Estimates for ideal, clean interfaces

compound & functional & work of separation [J m-2] \\
\hline
Lu(10$\bar{1}$0) (P6$_3$/mmc) on a HoRh(110) (Pm$\bar{3}$m) substrate & estimated r2SCAN+rVV10 & 2.8 \\